Cs3H5Zn [I4/mcm], Li incorporated on the Zn sublattice by ML-r2SCAN with HSE06 band edges (remark: further charges may be stable) => ε(−1/0) − E_v 1.0 eV